Machine-learning estimates, not calculations

With ML-estimated r2SCAN+rVV10, we obtain for P63/mmc CrSb(10-10) on I41/amd ThCl4(001) (remark: this method failed a lab check: work of separation) a work per unit area to separate the interface into two free surfaces of 0.27 J/m². With ML-estimated r2SCAN+rVV10, we obtain for an Ag₂GeO₃(011)/SnO₂(100) stack a work per unit area to separate the interface into two free surfaces of 1.38 J/m². With ML-estimated r2SCAN+rVV10, we obtain for F-43m GaP(111)A on Fd-3m Ge(111) a work per unit area to separate the interface into two free surfaces of 1.8 J/m². With ML-estimated r2SCAN+rVV10, we obtain for NiAl(110) on W-ended WC(0001) (tungsten carbide structure) (remark: this method has passed no lab check, and failed one on pairs that react) a reversible work per unit area to separate the interface into two free surfaces of 4.41 J/m². With ML-estimated r2SCAN+rVV10, we obtain for Pnma Pt3Ge2(001) on R-3m KLaO2(0001) (remark: this method failed a lab check: work of separation) a work per unit area to separate the interface into two free surfaces of 0.61 J/m². With ML-estimated r2SCAN+rVV10, we obtain for a Pt₂Te₃(0001)/YRh₂(111) stack a work per unit area to separate the interface into two free surfaces of 1.99 J/m². Calculations on a WN(0001)/YGe₃(001) stack with ML-estimated r2SCAN+rVV10 yield a work per unit area to separate the interface into two free surfaces of 3.92 J/m². With ML-estimated r2SCAN+rVV10, we obtain for a TbAs(100)/BaPdS₂(010) stack (remark: this method failed a lab check: work of separation) a work per unit area to separate the interface into two free surfaces of 0.71 J/m².